Machine-learning estimates, not calculations

When Ru (10-10) grown on ZrSi2 (021) is calculated with ML-estimated r²SCAN+rVV10, the work of separation is 4.7 J/m².
When ZrNi3 (10-11) grown on Mg2Sn (110) is calculated with ML-estimated r²SCAN+rVV10 (remark: this method failed a lab check: work of separation), the work of separation is 2.8 J/m².
When I4/mcm Zr2Si(001) on Pm-3m Ti3AlC(100) is calculated with ML-estimated r²SCAN+rVV10, the work of separation is 4.1 J/m².
We ran ML-estimated r²SCAN+rVV10 on AcH2 (111) grown on Co2Al9 (101) and found that its work of separation is 1.7 J/m².
When P42/mnm CoGa3(001) on Pa-3 ZnSe2(110) is calculated with ML-estimated r²SCAN+rVV10 (remark: this method failed a lab check: work of separation), the work of separation is 1.9 J/m².
We ran ML-estimated r²SCAN+rVV10 on Ir2Si (001) grown on Au2O3 (010) (remark: this method failed a lab check: work of separation) and found that its work of separation is 3.2 J/m².
When Na (110) grown on Pr2O2Te (103) is calculated with ML-estimated r²SCAN+rVV10 (remark: this method failed a lab check: work of separation), the work of separation is 0.6 J/m².
When C2/m Pt3Si(10-1) on Fd-3m LaRu2(100) is calculated with ML-estimated r²SCAN+rVV10, the work of separation is 3.7 J/m².
When Ga2Se3 (010) grown on Cu2SiSe3 (010) is calculated with ML-estimated r²SCAN+rVV10, the work of separation is 1.1 J/m².
We ran ML-estimated r²SCAN+rVV10 on SrF2 (111) grown on RbSmS2 (0001) and found that its work of separation is 0.1 J/m².
When tetragonal YSi2 (101) grown on AuI (001) is calculated with ML-estimated r²SCAN+rVV10 (remark: this method failed a lab check: work of separation), the work of separation is 0.9 J/m².
We ran ML-estimated r²SCAN+rVV10 on Fe(110) on YTaO4(−111) (M′-fergusonite structure) (remark: this method failed a lab check: a work of adhesion's change between two substrates) and found that its work of separation is 1.4 J/m².
We ran ML-estimated r²SCAN+rVV10 on I4/mcm Mo2B(101) on Fm-3m TaC(100) and found that its work of separation is 3.4 J/m².
We ran ML-estimated r²SCAN+rVV10 on Mn2Au (110) grown on ZrH2 (112) and found that its work of separation is 2.2 J/m².
When Mo2N (001) grown on AuZn (100) is calculated with ML-estimated r²SCAN+rVV10, the work of separation is 2.6 J/m².
When Ta2B (001) grown on FeAs2 (101) is calculated with ML-estimated r²SCAN+rVV10 (remark: this method failed a lab check: work of separation), the work of separation is 4.4 J/m².